Surrogate-model predictions

formula & functional & remark & work of separation [J/m2] \\
\hline
Rh(001) on HfN(001) (rock salt structure) & estimated r2SCAN+rVV10 & this method has passed no lab check, and failed one on pairs that react & 4.42 \\
Pm-3m VIr3(110) on P42/mnm MoO2(101) & estimated r2SCAN+rVV10 & - & 3.39 \\
LaNi$_{2}$(110) with a LiZn(110) overlayer & estimated r2SCAN+rVV10 & - & 2.31 \\
P4132 Nb3Al2C(110) on Cmc21 Sr2Nb2O7(010) & estimated r2SCAN+rVV10 & this method failed a lab check: work of separation & 1.68 \\
Cr$_{3}$Si(100) with a Ta$_{4}$N$_{5}$(100) overlayer & estimated r2SCAN+rVV10 & - & 3.35 \\
Pb(110) with an InBi(001) overlayer & estimated r2SCAN+rVV10 & - & 0.64 \\
Pm-3m LaZn(111) on I4/mcm Ir3Si(101) & estimated r2SCAN+rVV10 & - & 3.67 \\
CuRhO$_{2}$(10-14) with a TaSi$_{2}$(10-10) overlayer & estimated r2SCAN+rVV10 & this method failed a lab check: work of separation & 3.59 \\